Estimates, from a fitted model

For each compound: ML-estimated rigidity modulus [GPa]; ML-estimated volume per atom [Å³ per atom]; ML-estimated melting point T_m [K]; ML-estimated Debye temperature [K]
Ru₂CrSn₀.₈Si₀.₂: 114 14.39 1800 431
Yb₀.₇₅Li₀.₂₅: 9.3 35.2 840 128
CrCoIr (Fm-3m): 149 12.48 1800 452
Cl0.15F0.85: 4.76 14.44 150 181
Gd3 Te1: 27.0 29.6 2000 185
cubic Ba₀.₃Sr₀.₇O (Fm3̄m, No. 225): 49.5 18.22 2400 366
Co₂.₃₇Al₀.₆₃O₄: 83 9.28 1900 578
Al2 Fe3 Ge3 O12: 84 10.03 1700 606